Approximate values from a learned model for known or invented materials.

As₆O₇(SeO₄)₂ (Ccc2) by ML-DFT-r2SCAN → total (electronic + ionic) dielectric constant 9.0
GaAl2GeSiAs3 (C2/c), at 300 K by ML-DFT-r2SCAN → isotopically pure κph 39 W/(m·K)
PdIn₂Se₄ (P1̄), (001) slab by an ML model of the study of adsorption in HSE06 (starting from r2SCAN+rVV10's structures) → S adsorption energy (HSE06) 1.08 eV
Co3Rh (Fm-3m), (111) surface by ML-DFT-r2SCAN → r²SCAN adsorption energy of H -0.57 eV
ordered Ga₀.₇₅Al₀.₂₅AsO₄ (P4̄m2) by ML-DFT-r2SCAN → shear modulus μ 95 GPa
Ni₂Mo₃O₈ (P6₃mc) by ML-r2SCAN+U and HSE06 → total (electronic + ionic) dielectric constant 11.6
Na₂NdH₇C₂S₂O₆ (P1̄) by ML-DFT-HSE06 → electronic dielectric constant 2.70
amorphous ZnO–In₂O₃–SiO₂ (78 mol% ZnO, 9.9 mol% In₂O₃, 12.1 mol% SiO₂) by ML-r2SCAN+rVV10 (remark: a learned potential made the glass) → formation energy -1.81 eV/atom
ScPt on Ga2AsSb(001) by ML-DFT-r2SCAN → γ_int 0.39 J/m2
Co₂InO₄ (P1̄), (010) slab by ML-RPBE → DFT (RPBE) adsorption energy for O* 2.31 eV
Y2Co4GaPb (P-3m1), (0001) surface by an ML model of the study of adsorption in HSE06 (starting from r2SCAN's structures) → H adsorption energy (HSE06) -0.89 eV
ordered Ba₀.₅Sr₀.₅Y₂H₄O₂ (P2₁/c) by ML-DFT-r2SCAN → ΔHf -1.83 eV/atom
monolayer HfSe2 on AuAl2(111) by ML-r2SCAN+rVV10 with HSE06 band edges (remark: this method failed a lab check) → Schottky barrier to the conduction band 0.21 eV
K₇Hf₉InTe₂₀ (R3) by ML-r2SCAN+rVV10 → shear modulus μ 18.3 GPa
AlV₃O₉ (P6₃/m), (101̄0) slab by ML-RPBE → DFT (RPBE) adsorption energy for H* -0.69 eV
FeB₄O₇ (P3̄m1) by ML-DFT-HSE06 → electronic dielectric constant 3.18
NaPr2(SO4)2F3 (C2/c) by ML-DFT-r2SCAN → conduction-band effective mass 4.5 m_e
Zn0.3125Cd0.6875Se/In0.6875Ga0.3125P on GaAs(001) by ML-HSE06 + SOC (remark: this method failed a lab check) → valence band offset (Zn₀.₃₁₂₅Cd₀.₆₈₇₅Se relative to In₀.₆₈₇₅Ga₀.₃₁₂₅P) -0.24 eV
Ti₅Zn₄ (Pnma), (031) slab by ML-DFT-r2SCAN → surface energy γ 1.91 J/m2
Na2HgGeSe4 (I-42m) by ML-r2SCAN and r2SCAN+rVV10 → total (electronic + ionic) dielectric constant 15.1
Bi(0001) contact to 1L-MoSe₂ by ML-r2SCAN+rVV10 with HSE06 band edges (remark: this method failed a lab check) → Schottky barrier to the conduction band 0.30 eV
Sn₈As₂S₅ (C2/m), neutral S vacancy, in the sulfur-rich limit by ML-DFT-r2SCAN → E_form 1.75 eV
Sc7HfO4N4 (P4/mmm) by ML-DFT-r2SCAN (remark: without LO-TO splitting) → top zone-centre optical mode 594 1/cm
TaNi₂Ga/InP(001) Schottky contact by ML-r2SCAN with HSE06 band edges (remark: this method failed a lab check) → Schottky barrier to the conduction band 0.31 eV